Learned estimates of DFT results (not calculations).

The Oᵢ defect in monoclinic Mg₂TlO₄ (C2/m, #12) was studied in ML-r2SCAN with HSE06 band edges (remark: further charges may be stable), where its acceptor level (−/0) above Ev equals 1.85 eV. Within ML-DD-RSH-CAM, O vacancy in BaRh2O4 (Fd-3m) (remark: further charges may be stable) is found to have an acceptor level (−/0) above Ev of 2.31 eV. The S_{F} defect in monoclinic MgAu₂F₈ (P2₁/c, #14) was studied in ML-r2SCAN with HSE06 band edges (remark: further charges may be stable), where its acceptor level (−/0) above Ev equals 3.62 eV. Substitutional Eu on the Sb site in titanium nickel gallium antimonide Ti2Ni2GaSb (I-42d, no. 122) was studied in ML-r2SCAN with HSE06 band edges (remark: further charges may be stable), where its acceptor level (−/0) above Ev equals 0.25 eV. S vacancy in FeAsS (P21/c) was studied in ML-r2SCAN with HSE06 band edges (remark: further charges may be stable), where its acceptor level (−/0) above Ev equals 0.84 eV. Sn on In's site in In(NO3)3 (Cc) was studied in ML-DD-RSH-CAM (remark: further charges may be stable), where its acceptor level (−/0) above Ev equals 6.24 eV. The N_{S} defect in orthorhombic SO₃ (Ama2, #40) was studied in ML-HSE (remark: further charges may be stable), where its acceptor level (−/0) above Ev equals 3.16 eV. The Ni_{O} defect in orthorhombic BaTiO₃ (Pnma, #62) was studied in ML-HSE (remark: further charges may be stable), where its acceptor level (−/0) above Ev equals 3.08 eV. Within ML-DD-RSH-CAM, Li on Zn's site in ZnBeGe2N4 (I-4) (remark: further charges may be stable) is found to have an acceptor level (−/0) above Ev of 0.93 eV. The Fe_{In} defect in tetragonal In₄Sb₃As (I4̄2m, #121) was studied in ML-r2SCAN+rVV10 with HSE06 band edges (remark: further charges may be stable), where its acceptor level (−/0) above Ev equals 0.24 eV. The Ag_{Sn} defect in triclinic Ba₂TiSnSi₂O₁₀ (P1̄, #2) was studied in ML-r2SCAN with HSE06 band edges (remark: further charges may be stable), where its acceptor level (−/0) above Ev equals 1.80 eV. Within ML-r2SCAN with HSE06 band edges, the Sc_{Al} defect in rhombohedral AgAlO₂ (R3̄m, #166) (remark: further charges may be stable) is found to have an acceptor level (−/0) above Ev of 3.41 eV.